Rough figures, taken from calculations and perturbed at random

At the approximate hybrid DFT (HSE06) level, a defect pair of Al replacing Hf and Ti replacing Hf in baddeleyite-type HfO2 shows an E_bind for neutral defects (positive if bound) of 0.18 eV.